Estimates, from a fitted model

Columns: ML-estimated formation enthalpy [eV/atom]; ML-estimated linear expansion coefficient [10⁻⁶ K⁻¹]; ML-estimated melting point [kelvins]; ML-estimated bulk modulus [GPa]
Mg₅Ni₆, -0.17 16.2 1200 97
LaAu₃, -0.65 14.7 1500 89
V₂Bi₄S₁₁ (space group P-1), -0.53 13.9 1100 36.2